Crystal; Symmetry; System; Method; Remark; Result
Sr4Te7Pb4; P63; -; ML-r2SCAN+rVV10; -; estimated band gap 1.38 eV
Sb(0001) deposited on Zr-terminated orthorhombic perovskite-type CaZrO3(010); -; -; ML-r2SCAN+rVV10 with HSE06 band edges; -; electron barrier 3.02 eV
La2Cu4SiSn; I4mm; -; ML-r2SCAN; -; formation energy -0.45 eV per atom
Hg3ZnRb4Sb4; C2/c; Rb vacancy defect; ML-r2SCAN+rVV10 with HSE06 band edges; further charges may be stable; transition level above valence band (0/-1) 0.03 eV
Ni(111) deposited on BaO-terminated cubic perovskite-type BaZrO3(001); -; -; ML-r2SCAN+rVV10; this method failed a lab check; work of separation 1.02 J/m²
DyBi; Fm-3m; -; ML-PBEsol; -; resistivity at 300 K 22.0 μΩ cm
VWLaBaO6; P1; at 300 K; ML-r2SCAN+U; -; isotopically pure lattice thermal conductivity 3.8 W/(m K)
BiZnIr (110); I4/mmm; -; ML-r2SCAN; -; work function 4.21 eV
TaKSb2O6; Pc; -; ML-HSE06; -; electronic permittivity 4.10
a-Ta0.8Ga0.2O2.3/GaN insulator-semiconductor interface; -; -; ML-r2SCAN with hybrid band edges; "a learned potential made the glass; this method failed a lab check"; electron barrier 1.40 eV
C2H5BrN6PbS; P21/c; -; ML-r2SCAN+rVV10; -; hole mass 3.9 m_e
Rh5Ge2As (10-10); P6mm; -; ML-PBEsol; -; surface energy 1.69 J/m²